Estimates, from a fitted model

ML-estimated bandgap [eV]:
NaInS1.63Se0.37 is 2.87
ZnHoRbTe3 is 1.75
SrLa2B2O7 is 6.05
As3IO4 is 3.03
RuKS is 0.79
VGeBiO5 is 1.96
IrNiLa2O6 is 0.40
Nd2Re2O7 is 0.93
F2 is 6.13
InV4Se8 is 0.18
CuMnScS3 (#63) is 1.79
ZrLu2S5 is 1.53
Cmcm RbErZnSe3 is 2.55
HgPr2S4 is 2.02
Cd3Bi2S2Br7.85Cl0.15 is 2.63
K2PbSiSe4 is 1.95
BiAsSe3 is 0.85
NaCrS0.3Te1.7 is 0.61
SrZn0.5Ba0.5SiS4 is 3.80
TiSi0.75B0.25Ru2 is 0.33
Cu2NCl is 1.98
Na2ZnSi2S6 is 3.72
R-3m ZrNF is 3.13
PbHf0.92Zr0.08S3 is 1.47